{"compound": "La2SiO5(10-1)/RbSmS2(0001) heterointerface", "method": "ML-r²SCAN+rVV10 with HSE06 band edges", "remark": "4f levels left out", "valence offset (film less substrate) [eV]": -2.80}
{"compound": "RuAs2(010)/Si(100) heterointerface", "method": "ML-r²SCAN+rVV10 with HSE06 band edges", "valence offset (film less substrate) [eV]": -0.62}
{"compound": "P3221 SiO2(01-11) on P4mm PbTiO3(100)", "method": "ML-r²SCAN+rVV10 with HSE06 band edges", "valence offset (film less substrate) [eV]": -1.97}
{"compound": "Pr2O2S(0001)/CaO2(001) heterointerface", "method": "ML-r²SCAN+rVV10 with HSE06 band edges", "remark": "4f levels left out", "valence offset (film less substrate) [eV]": 0.81}
{"compound": "Rb2O(100)/BaSnO3(100) heterointerface", "method": "ML-r²SCAN+rVV10 with HSE06 band edges", "valence offset (film less substrate) [eV]": 1.73}
{"compound": "F-43m ZnS(110) on Fd-3m Ge(110)", "method": "ML-r²SCAN+rVV10 with HSE06 band edges", "valence offset (film less substrate) [eV]": -2.18}
{"compound": "Xe(111)/ScAlN2(010) [wurtzite (10-10)] heterointerface", "method": "ML-r²SCAN+rVV10 with HSE06 band edges", "valence offset (film less substrate) [eV]": -3.97}
{"compound": "BaSiN2(010)/Ge2Sb2Te5(0001) heterointerface", "method": "ML-r²SCAN+rVV10 with HSE06 band edges", "valence offset (film less substrate) [eV]": -0.02}
{"compound": "AgInO2(11-20)/As2Te3(201) heterointerface, fit 2", "method": "ML-r²SCAN+rVV10 with HSE06 band edges", "valence offset (film less substrate) [eV]": -0.62}
{"compound": "TiS3(001)/Bi2Se3(0001) heterointerface", "method": "ML-r²SCAN+rVV10 with HSE06 band edges", "valence offset (film less substrate) [eV]": -0.03}
{"compound": "CaGeN2(001)/SiC(110) (F-43m) heterointerface", "method": "ML-r²SCAN+rVV10 with HSE06 band edges", "valence offset (film less substrate) [eV]": -0.39}
{"compound": "R3m InSe(0001) on Fd-3m Si(111), fit 3", "method": "ML-r²SCAN+rVV10 with HSE06 band edges", "valence offset (film less substrate) [eV]": 0.17}
{"compound": "P4/nmm BaHBr(001) on P63mc ZnO(0001)B, fit 2", "method": "ML-r²SCAN+rVV10 with HSE06 band edges", "valence offset (film less substrate) [eV]": 0.56}
{"compound": "MgWO4(010)/Cu3NbSe4(110) heterointerface", "method": "ML-r²SCAN+rVV10 with HSE06 band edges", "valence offset (film less substrate) [eV]": -3.00}
{"compound": "IrF3(10-11)/Ca2Ta2O7(110) heterointerface", "method": "ML-r²SCAN+rVV10 with HSE06 band edges", "valence offset (film less substrate) [eV]": 0.02}
{"compound": "BiNbO4(010)/Lu2WO6(100) heterointerface, fit 2", "method": "ML-r²SCAN+rVV10 with HSE06 band edges", "valence offset (film less substrate) [eV]": 0.77}
{"compound": "P-4m2 Ga2AsP(100) [zincblende (110)] on Pmmm KAuO2(011)", "method": "ML-r²SCAN+rVV10 with HSE06 band edges", "valence offset (film less substrate) [eV]": 1.80}
{"compound": "ZnSiAs2(101)/rhombohedral Al2O3(0001) heterointerface, fit 2", "method": "ML-r²SCAN+rVV10 with HSE06 band edges", "valence offset (film less substrate) [eV]": 2.76}
{"compound": "Zr3GeO8(001)/cubic LaAlO3(110) heterointerface", "method": "ML-r²SCAN+rVV10 with HSE06 band edges", "valence offset (film less substrate) [eV]": -0.53}
{"compound": "Fd-3m CoCr2O4(100) on Immm CsS(011)", "method": "ML-r²SCAN+rVV10 with HSE06 band edges", "valence offset (film less substrate) [eV]": -1.26}
{"compound": "SrTa2O6(100)/KBr(110) heterointerface, fit 2", "method": "ML-r²SCAN+rVV10 with HSE06 band edges", "valence offset (film less substrate) [eV]": -0.94}
{"compound": "Li2Te(110)/Sr3GeO(100) heterointerface", "method": "ML-r²SCAN+rVV10 with HSE06 band edges", "valence offset (film less substrate) [eV]": -2.49}
{"compound": "WS2(0001)/PbSe(100) heterointerface", "method": "ML-r²SCAN+rVV10 with HSE06 band edges", "valence offset (film less substrate) [eV]": -0.83}
{"compound": "MgAl2Se4(0001)/LaBO3(101) heterointerface", "method": "ML-r²SCAN+rVV10 with HSE06 band edges", "valence offset (film less substrate) [eV]": 1.19}